Estimates for ideal, clean interfaces

Fm-3m Pt(100) on Pm-3m Pd3Sn(110) by ML-r2SCAN+rVV10 => work of interfacial separation 3.7 J/m^2
orthorhombic Sr₂Ge(100) on a HfO₂(001) (Pbca) substrate by ML-r2SCAN+rVV10 => work of interfacial separation 1.21 J/m^2
I41md TaAs(001) on P4132 Ta3Al2C(100) by ML-r2SCAN+rVV10 => work of interfacial separation 4.41 J/m^2
cubic Mo₃Ge(111) on a cubic Ta(100) substrate by ML-r2SCAN+rVV10 => work of interfacial separation 4.81 J/m^2
cubic Ag(110) on a hexagonal TaGe₂(0001) substrate by ML-r2SCAN+rVV10 => work of interfacial separation 2 J/m^2
trigonal Ti₂O(0001) on a cubic TiW(110) [bcc (110)] substrate by ML-r2SCAN+rVV10 => work of interfacial separation 4.69 J/m^2
R-3c Ga2O3(01-12) on P-3m1 La2O3(01-11) by ML-r2SCAN+rVV10 => work of interfacial separation 1.85 J/m^2
Pnma IrGe(011) on P63/mmc AuSn(10-10) by ML-r2SCAN+rVV10 => work of interfacial separation 2.14 J/m^2
Pm-3n Mo3Si(111) on P63/mmc InGaO3(0001) by ML-r2SCAN+rVV10 (remark: this method failed a lab check: work of separation) => work of interfacial separation 2.46 J/m^2
hexagonal WN(101̄0) on a hexagonal Tm(101̄1) substrate by ML-r2SCAN+rVV10 => work of interfacial separation 3.75 J/m^2
CrB-structured VB(101)–W(110) interface by ML-r2SCAN+rVV10 (remark: this method has passed no lab check, and failed one on pairs that react) => work of separation (WoS) 4.97 J/m^2
orthorhombic CrB(010) on an orthorhombic AlTaO₄(010) substrate by ML-r2SCAN+rVV10 (remark: this method failed a lab check: work of separation) => work of interfacial separation 1.98 J/m^2
cubic TmAu(110) on an orthorhombic Co₂Si(001) substrate by ML-r2SCAN+rVV10 => work of interfacial separation 3.52 J/m^2
monoclinic Nb₆C₅(110) on a cubic HoRh(111) substrate by ML-r2SCAN+rVV10 => work of interfacial separation 3.96 J/m^2
Im-3m Li(111) on Fd-3m LiGa(111) by ML-r2SCAN+rVV10 => work of interfacial separation 1.13 J/m^2
P-3m1 ZrTe2(0001) on Cmc21 Ge2ON2(010) by ML-r2SCAN+rVV10 (remark: this method failed a lab check: work of separation) => work of interfacial separation 0.31 J/m^2